Q: What does ML-r2SCAN+rVV10 give for melt-quenched amorphous Al0.34La0.29Hf0.2Ge0.17O1.685 (remark: a learned potential made the glass)?
A: The per-atom formation energy is -3.25 eV atom⁻¹.

Task: estimate the ML-r2SCAN+rVV10 result for melt-quenched amorphous B0.56Si0.44OxNy (N/(N+O) = 0.5) (remark: a learned potential made the glass).
Answer: per-atom formation energy -1.76 eV atom⁻¹